Machine-learning estimates, not calculations

Compound & Space group & System & Functional & Result \\
\hline
HfO2 & Pca2_1 & (P_Hf + Zr_Hf) complex & ML-estimated HSE06 & pair binding energy for P_Hf[+] + Zr_Hf[0] -> (P_Hf–Zr_Hf)[+] (> 0 is attractive) 0.07 eV \\
4H-SiC & - & (Ca_Si + C_i) complex & ML-predicted HSE06 & pair binding energy for neutral defects (> 0 is attractive) 3.26 eV \\